Properties predicted by machine learning (not first-principles results)

Task: estimate the ML-r²SCAN+rVV10 result for trigonal Te(10-10) covered by tetragonal TiAl(001) (remark: this method failed a lab check).
Answer: work of separation 3.5 J/m²